BaIn2B2P4 (Pnc2); ML-HSE06+D3; predicted electronic band gap 1.09 eV